ML-DFT-r2SCAN gives Fe4CNF2 (P2/m) a θ$_{Debye}$ of 450 K.
ML-r2SCAN+rVV10 gives Y$_{3}$TeIr$_{2}$O$_{8}$ (I4/mmm, #139) a cohesive energy E$_{c}$ of 6.23 eV per atom.
ML-DFT-r2SCAN gives CdSr$_{2}$F$_{6}$ (Immm, #71) (for T = 300 K) a cutoff frequency for 50% of the phonon heat transport of 56.1 cm⁻¹.
ML-DFT-r2SCAN gives Sc2Rh3Mg4 (P3m1) a reflectivity (633 nm) of 56.1 %.
ML-DFT-r2SCAN predicts that Sc2Zn5Cr3Ni2Rh (P4/mmm) has a reflectivity (450 nm) of 51.7 %.
ML-DFT-r2SCAN predicts that RhRuNbAs (I$\bar{4}$m2, #119) has an imaginary part of the interband dielectric function at 5 eV of 12.5.
ML-DFT-r2SCAN predicts that PtPdMo$_{10}$V$_{12}$ (P$\bar{1}$, #2) has a transverse contraction ratio of 0.334.
ML-DFT-r2SCAN predicts that Ir$_{3}$Ni$_{7}$Th (Cmmm, #65) has a saturation magnetisation μ_0M_s of 0.339 T.
ML-r2SCAN+rVV10 and r2SCAN predicts that ordered HgTe$_{0.5}$S$_{0.5}$ (P3m1, #156) has a highest transverse thin-film piezoelectric coefficient e$_{31}$,f of 0.48 C m⁻².
ML-DFT-r2SCAN predicts that Cr2CoGe (F-43m) has a bulk modulus B of 141 GPa.
ML-r2SCAN+rVV10 predicts that AuSb2Te4 (R-3m) has a cohesive energy E$_{c}$ of 2.85 eV per atom.
ML-r2SCAN+U gives V$_{2}$BaO$_{5}$ (Pmmn, #59) a DOS effective mass m*$_{DOS}$ (holes) of 13.8 m_0.
ML-DFT-r2SCAN gives Fe9Si12Ni2Pd (Imm2) a Fermi-level spin polarization magnitude of 0.9 %.
ML-DFT-r2SCAN gives Ga$_{4}$Co$_{5}$Ta (P4/mmm, #123) a reflectivity (650 nm) of 50.8 %.
ML-r2SCAN shifted to the HSE06 gap gives TiLiNaS$_{3}$ (Fmmm, #69) an α at 589 nm (direct transitions only) of 7.4 per μm.
ML-DFT-r2SCAN gives Mn$_{6}$Pt$_{5}$Pd (P2/m, #10) a resistivity–mean free path product (ρλ) of 35.7 ×10⁻¹⁶ Ω m².
ML-DFT-r2SCAN predicts that MgAu3Ga (Pmmn) has a Debye velocity of 1.47 km s⁻¹.
ML-DFT-HSE06 gives Li$_{i}$ in V$_{2}$O$_{11}$Se$_{2}$ (C2/c, #15) (remark: further charges may be stable) a (1+/0) charge transition level below the CBM of 1.15 eV.
ML-r2SCAN+rVV10 and r2SCAN predicts that MgAs$_{2}$Se$_{4}$ (C2/m, #12) has an electron Fröhlich parameter α$_{e}$ of 0.67.
ML-HSE06 + spin-orbit coupling gives the Al$_{0.875}$Ga$_{0.125}$Sb/GaSb interface, pseudomorphic on GaAs(001) a predicted band gap of Al$_{0.875}$Ga$_{0.125}$Sb of 0.65 eV.
ML-r2SCAN+rVV10 gives C$_{6}$H$_{10}$NO$_{5}$S (P4$_{2}$/m, #84) a cohesive energy E$_{c}$ of 4.53 eV per atom.
ML-r2SCAN+rVV10 with HSE06 band edges gives Cmcm YSi(010) on P4/nmm LaSF(001) (remark: this method failed a lab check) a Schottky barrier Φ$_{p}$ of 2.61 eV.
ML-DFT-r2SCAN gives PbTe$_{3}$ (I4/mmm, #139) a lowest bulk plasmon energy of 6.9 eV.
ML-r2SCAN+rVV10 gives YPu$_{4}$S$_{5}$ (I4/m, #87) an rms Fermi velocity ⟨v_F²⟩^(1/2) of 1.99 ×10⁵ m/s.